ML-HSE06 gives an Ag vacancy in chalcopyrite AgInTe2 (remark: further charges may be stable) a (-/0) defect level above the top of the valence band of 0.05 eV.
ML-r2SCAN predicts that Mg3AlCdAu [Pmm2] has a mean linear CTE at room temperature of 19.8 ppm/°C.